| crystal | symmetry | system | theory | remark | E_vac − E_VBM [eV] |
|---|---|---|---|---|---|
| (201)-oriented VSi₁₇N₂₄ surface | Pm | - | ML-r²SCAN | - | 5.04 |
| (121)-oriented MnScGaSe₄ surface | Pnma | - | ML-r²SCAN | - | 5.68 |
| (111)-oriented cubic potassium fluorogermanate surface | - | - | ML-r²SCAN | - | 8.62 |
| (100)-oriented AgPrO₂ surface | Pna2₁ | - | ML-r2SCAN+rVV10 | 4f levels left out | 4.44 |
| (210)-oriented BaSrAg₂Sb₂ surface | P4₂/m | - | ML-r²SCAN | - | 3.59 |
| (102)-oriented CuCd₂GaSe₄ surface | I-42m | - | ML-r2SCAN+rVV10 | - | 5.34 |
| CsNaHfS3 | Cmcm | (130) surface | ML-r²SCAN | - | 4.91 |
| (001)-oriented Zr₃BN₅ surface | P2₁/c | - | ML-r²SCAN | - | 5.71 |
| (10-1)-oriented Nd₂SnVO₆ surface | C2/c | - | ML-r²SCAN | 4f levels left out | 3.39 |
| (100)-oriented strontium sulphide surface | Fm-3m | - | ML-r2SCAN+rVV10 | - | 4.76 |
| (110)-oriented strontium aluminate surface | Fd-3m | - | ML-r2SCAN+rVV10 | - | 4.71 |
| (100)-oriented scheelite calcium tungsten oxide surface | - | - | ML-r²SCAN | - | 7.70 |
| (100)-oriented cadmium germanium nitride surface | Pna2₁ | - | ML-r2SCAN+rVV10 | - | 5.40 |
| (011)-oriented titanium oxydifluoride surface | Imm2 | - | ML-r2SCAN+rVV10 | - | 9.49 |
| (10-1)-oriented Ca₈As₂S₅ surface | P2₁/c | - | ML-r2SCAN+rVV10 | - | 3.69 |
| (110)-oriented lithium zinc arsenide surface | F-43m | - | ML-r²SCAN | - | 4.11 |
| (110)-oriented Sr₂Al₂As₂PbO₁₁ surface | Ima2 | - | ML-r²SCAN | - | 5.87 |
| (0001)-oriented Mg₄NiTe₄ surface | R3m | - | ML-r²SCAN | - | 4.79 |
| (001)-oriented SbTe₂IO₁₂ surface | P-1 | - | ML-r2SCAN+rVV10 | - | 7.59 |
| (001)-oriented K₂Cu₂ThS₄ surface | C2/m | - | ML-r²SCAN | - | 1.90 |
| MgZnTeSe | P3m1 | (10-11) surface | ML-r²SCAN | - | 5.68 |
| Li2Ca5Si4S8 | P-3m1 | (0001) surface | ML-r2SCAN+rVV10 | - | 3.73 |
| (100)-oriented Ga₁₀Si₂O₁₉ surface | Cmc2₁ | - | ML-r2SCAN+rVV10 | - | 7.45 |
| (001)-oriented Ba₂₄Hf₅Ti₂Al₂O₄₁ surface | I4/m | - | ML-r²SCAN | - | 3.37 |
| (110)-oriented Ga₂GeTe surface | I-42d | - | ML-r²SCAN | - | 4.84 |
| (102)-oriented Ga₁₄Se₁₉ surface | C2 | - | ML-r2SCAN+rVV10 | - | 5.76 |
| (21-31)-oriented Ba₂Zr₇O₁₆ surface | R-3 | - | ML-r2SCAN+rVV10 | - | 6.31 |
| Ge | I-42d | (110) surface | ML-r²SCAN | - | 4.83 |
| (001)-oriented TlCuTe surface | P4/nmm | - | ML-r2SCAN+rVV10 | - | 3.37 |
| (100)-oriented RbLaF₄ surface | Pnma | - | ML-r²SCAN | - | 7.40 |
| (310)-oriented Y₃Au₃Sb₄ surface | I-43d | - | ML-r²SCAN | - | 4.44 |
| Bi2TiTeO8 | P-1 | (1-21) surface | ML-r2SCAN+rVV10 | - | 6.70 |